BST50(11-20) surface in No. 160 was studied in ML-r2SCAN, where its surface energy per unit area equals 1.19 J m-2.
Within ML-r2SCAN+rVV10, Ba3Zn2P4 in C2/m is found to have a shear modulus of 34.2 GPa.
RaGa2H5F7 in Pnma (temperature: 300) was studied in ML-r2SCAN, where its r2SCAN-BTE orientationally averaged lattice thermal conductivity at room temperature in the isotopically pure limit equals 0.83 W/mK.
Within ML-r2SCAN, a dilute Al impurity in iridium in No. 225 is found to have a heat of solution ΔH_sol from the pure element of -1.69 eV.
Within ML-r2SCAN, BeGeN2 in No. 33 is found to have an ion-clamped dielectric constant of 4.92.
Within ML-r2SCAN+rVV10, Sr4Al6O13 (100) [I-43m] with an orthorhombic GeSe (100) overlayer (remark: this method failed a lab check) is found to have a work of separation of 0.65 J m-2.
Within ML-r2SCAN+rVV10, tetragonal MgH2 (100) with an orthorhombic LaOS (201) overlayer (remark: this method failed a lab check) is found to have a work of separation of 0.93 J m-2.
Within ML-r2SCAN, Ba3Hf2VN6 in P4/nmm is found to have a shear modulus of 43.2 GPa.
The (114) surface of Sr3Cu2O5 in Immm (from the bulk band edges) was studied in ML-r2SCAN, where its VBM depth below vacuum equals 4.05 eV.
C2/m CuAl(11-2) on Fm-3m CaS(100) was studied in ML-r2SCAN+rVV10 with HSE06 band edges (remark: this method failed a lab check), where its electron Schottky barrier equals 0.89 eV.
Bi4NiS7(0 0 1) surface in No. 12 (from the bulk band edges) was studied in ML-HSE06, where its VBM depth below vacuum equals 6.00 eV.
barium carbide in No. 139 was studied in ML-r2SCAN, where its shear modulus equals 16.3 GPa.
Within ML-r2SCAN, largely disordered CaZr on top of HfO2 (remark: a learned potential made the glass) is found to have an unrelaxed Wad of 3.68 J m-2.
Within ML-r2SCAN with HSE06's shift, amorphous Al59Ca21B14Si6 oxide (remark: a learned potential made the glass; this method failed a lab check) is found to have a predicted optical band gap Eg from the Tauc plot of 5.93 eV.
Within ML-r2SCAN+rVV10 with HSE06 band edges, rhombohedral MoS2 (0001)/cubic BaSnO3 (100) is found to have a valence band offset of MoS2 with respect to BaSnO3 of 0.89 eV.
Within ML-r2SCAN, Gd3SbO3 in No. 12 is found to have a mh* of 0.35 m_0.
scandium monogermanide in No. 63 was studied in ML-r2SCAN, where its average linear thermal expansion coefficient at room temperature equals 11.2 ×10⁻⁶ K⁻¹.
La2IrPdSe4 in Amm2 was studied in ML-r2SCAN, where its K0 equals 79 GPa.
SrTa2Si4O14 in No. 7 was studied in ML-r2SCAN, where its mh* equals 5.7 m_0.
Ca interstitial migration in CaGeN2 in No. 9 (ion charge: 2, path: the easiest) was studied in ML-HSE06 on a learned potential's paths, where its migration barrier equals 0.46 eV.
Within ML-r2SCAN0, Zn3BeSe4 in No. 121 (remark: without LO-TO splitting) is found to have an ω_max(Γ) of 481 cm⁻¹.
La3TlO in No. 221 was studied in ML-r2SCAN, where its predicted bandgap energy equals 0.00 eV.
Within ML-r2SCAN, the tellurium–ruthenium anti-site defect pair in RuOsTe4 in No. 19 (charge: 0) is found to have an E_f (close antisite pair) of 4.36 eV.
amorphous In45Ni34Si14W7 oxide was studied in ML-r2SCAN+rVV10 (remark: a learned potential made the glass), where its elastic modulus equals 94 GPa.